Estimates only: a machine-learned model predicted what each named method would give, and no value below is a calculation or measurement. Some random noise has been added.

Estimated HSE06 predicts the binding energy (neutral pair relative to its separate neutral parts, positive if bound) for the C_i defect with Au on the B sublattice as its nearest neighbour in zinc-blende BAs to be 0.9 eV.
The value we adopt for the estimated HSE06 association energy (energy released on pairing, with all species neutral) of the As_Se substitutional defect immediately neighbouring a vacancy on the W sublattice in monolayer WSe2 is 0.9 eV.
Estimated HSE06 predicts the pairwise binding energy for the 1NN complex of the Sn_In substitutional defect with a vacant P site in InP (remark: all defects neutral) to be about 1.44 eV.
Here the defect-pair binding energy for Si2N2O with interstitial Co sitting right next to the C-on-O substitution (remark: all defects neutral) is given by estimated HSE06 as 5.2 eV.
Result for a complex of vanadium substituting for Zn and one Bi atom in place of a host S atom at nearest-neighbour separation in zinc-blende ZnS (remark: all defects neutral), estimated HSE06 level, pair binding energy: 3.4 eV.
In the estimated HSE06 description of an adsorbed Zr atom next to an adsorbed B atom in monolayer WS2, the complex binding energy (sum of the two neutral formation energies minus that of the neutral pair) is 3.90 eV.
For the 1NN complex of the Ag_Zr substitutional defect with Mn on the Hf sublattice in Hf0.5Zr0.5O2 in hafnia's polar orthorhombic form, with Hf and Zr in alternate (001) planes, we find the estimated HSE06 binding energy (separated minus paired, all defects neutral) to be 1.2 eV.
The estimated HSE06 number for the pair stabilization energy (energy saved by combining two neutral defects into a neutral complex) of a complex of one Mo atom in place of a host B atom and the W_i defect at nearest-neighbour separation in bulk hexagonal BN is 1.84 eV.
For a system consisting of the nearest-neighbour pair of interstitial Na and substitutional Ni on the Al site in rhombohedral LaAlO3, the estimated HSE06 defect-pair binding energy (all species neutral, positive for attraction) is 1.8 eV.
In the estimated HSE06 description of a pair of adjacent defects in GaSb (F-43m) comprising a single Mg atom replacing Ga and the S interstitial, the neutral binding energy (referenced to the two isolated neutral defects, positive if pairing is favoured) is about 0.81 eV.
Note that the estimated HSE06 binding energy (energy released when two neutral defects form a neutral pair) for a pair of adjacent defects in monolayer WS2 comprising the Pd_W substitutional defect and one W atom adsorbed on the sheet is 5.0 eV.
The short answer is that the estimated HSE06 complex binding energy (sum of the two neutral formation energies minus that of the neutral pair) for quartz-type GeO2 containing substitutional F on the O site and the Ni interstitial as nearest neighbours is 0.69 eV.
